Rough figures, taken from calculations and perturbed at random

approximate HSE06 run on α-Al2O3, substitutional La on the Al sublattice paired with an O atom at an interstitial site finished: E(+1/0) − E_VBM = 1.55 eV
approximate HSE06 run on α-quartz SiO2, nearest-neighbor pair of a nitrogen atom occupying an oxygen site and gallium replacing a silicon atom finished: E(-1/-2) − E_VBM = 5.96 eV
approximate HSE06 run on 4H-SiC (P63mc), B on C's site next to Be on Si's site (remark: B_C–Be_Si can rearrange into a lower defect) finished: binding energy, neutral complex from neutral partners = 1.94 eV
approximate HSE06 run on zinc-blende InP, single N atom replacing P adjacent to N on the P sublattice finished: energy released by the reaction N_P(0) + N_P(0) → N_P–N_P(0) = -0.01 eV
approximate HSE06 run on β-Ga2O3 (C2/m), first-neighbour pair formed by Li at a site normally held by Ga and Li at a site normally held by Ga finished: fixed-charge binding energy for Li_Ga(-2) + Li_Ga(-1) → Li_Ga–Li_Ga(-3) = -0.1 eV
approximate HSE06 run on monoclinic HfO2, La on Hf's site next to Mg on Hf's site (remark: the host may rearrange around La_Hf–Mg_Hf(0)) finished: neutral-state association energy = 0.83 eV
approximate HSE06 run on monoclinic ZrO2, vacant O site finished: +1/0 transition level relative to the CBM (downward) = 1.24 eV
approximate HSE06 run on wurtzite AlN, B in place of one Al atom paired with the N vacancy (remark: B_Al–v_N can rearrange into a lower defect) finished: transition level above valence band (+3/+2) = 0.93 eV